# Output of a DFT surrogate for materials that may not exist (not first-principles results)

With ML-r2SCAN with HSE06 band edges, we obtain for lithium on the calcium site in cubic CaO [Fm-3m, No. 225] (remark: further charges may be stable) a transition level above valence band (0/-1) of 0.83 eV.

With ML-r2SCAN+rVV10 with HSE06 band edges, we obtain for F-43m ZnS(110) on P-3m1 BaMg2As2(0001) a valence offset (film less substrate) of -1.07 eV.

Calculations on the hexagonal SrIn2Ge6Te2 (10-10) surface [P6_3/mmc, No. 194] with ML-r2SCAN meta-GGA yield a surface energy of 0.68 J/m2.

With ML-DD-RSH-CAM, we obtain for C on S's site in CuMg2GaS4 [I-42m] (remark: further charges may be stable) a transition level above valence band (0/-1) of 2.66 eV.

With ML-r2SCAN+rVV10, we obtain for Si0.6B0.27Mg0.13Ox glass (remark: a learned potential made the glass) a Young's modulus of 57 GPa.

Calculations on SnI4O12 (2L) with ML-r2SCAN+rVV10 (remark: this method failed a lab check) yield a work of separation of 0.732 J/m².

Calculations on orthorhombic CuNiSn6O8 [Pmn2_1, No. 31] with ML-r2SCAN meta-GGA (remark: without LO-TO splitting) yield a highest zone-center phonon frequency of 624 cm-1.

With ML-r2SCAN meta-GGA, we obtain for BaCa3O4 [Cmmm] (remark: without LO-TO splitting) a highest zone-center phonon frequency of 488 cm-1.

Calculations on Al0.75Ga0.25As0.75Sb0.25/ZnCdS (Zn content 37.5%) on a (001) GaAs substrate with ML-HSE06+SOC (remark: this method failed a lab check) yield an electron barrier from the first layer into the second of -0.65 eV.

With ML-r2SCAN meta-GGA, we obtain for the monoclinic Zr2HgIr (11-2) surface [C2/m, No. 12] a surface energy of 1.38 J/m2.

Calculations on monoclinic La2Nb3V3Pd2S17 [P2, No. 3] with ML-HSE06+D3 yield an estimated band gap of 1.10 eV.

With ML-r2SCAN+rVV10, we obtain for amorphous Si60Al27B13 oxynitride with 10% N (remark: a learned potential made the glass) a Young's modulus of 83 GPa.

Calculations on the tetragonal La7Al4Pd4Pt (001) surface [P4/mmm, No. 123] with ML-r2SCAN meta-GGA yield a work function of 2.60 eV.

With ML-r2SCAN+rVV10, we obtain for the LiScSi2O6 pyroxene (111) surface [C2/c, No. 15] a surface energy of 1.38 J/m2.

With ML-r2SCAN meta-GGA, we obtain for tetragonal YNiFeSi2 [I4/mmm, No. 139] a plasma frequency of 3.06 eV.

With ML-r2SCAN+rVV10, we obtain for RbKPoSe4 [Cm] (at 300 K) an isotopically pure lattice thermal conductivity of 0.55 W/(m K).